# Surrogate-model predictions for real and hypothetical materials

We ran ML-DFT-r2SCAN on MgBe4N4 (R-3m) and found that its predicted band gap is 1.7 eV. We ran ML-r2SCAN+rVV10 on Fm-3m AgBr(110) on Pnma ScAlO3(110) (remark: this method failed a lab check) and found that its interface separation energy is 0.9 J m-2. When the TiS2/ML MoSSe (Se side down) junction is calculated with ML-r2SCAN+rVV10, the work per unit area to rigidly separate the interface is 0.3 J m-2. We ran ML-r2SCAN+rVV10 on the strontium mercury plutonium bromide SrHgPuBr6 (P312, #149) and found that its predicted band gap is 0.3 eV.